In0.625Ga0.375As0.875Sb0.125–In0.125Ga0.875As0.8125Sb0.1875 heterointerface grown on GaP(001) | ML-HSE06+SOC (remark: this method failed a lab check) | barrier height for holes going from the first layer to the second layer 0.09 eV
InxAl1−xAs (x = 0.875)–GaAs0.4375P0.4375Sb0.125 heterointerface grown on InP(110) | ML-HSE06+SOC (remark: this method failed a lab check) | barrier height for holes going from the first layer to the second layer -0.07 eV